Surrogate-model predictions for known or invented materials (not calculations)

[ML-DFT (r2SCAN)] (120) monoclinic CuMoO4 surface in P21/m, from the bulk band edges: ionization energy = 7.43 eV